Surrogate-model predictions

compound; functional; remark; interfacial work of separation [J m-2]
P63/mmc PdTe(10-10) on P63mc BeO(10-10); ML-estimated r2SCAN+rVV10; this method failed a lab check: work of separation; 0.27
trigonal Sc₂C(0001) on trigonal SnSe₂(0001); ML-estimated r2SCAN+rVV10; this method failed a lab check: work of separation; 3.12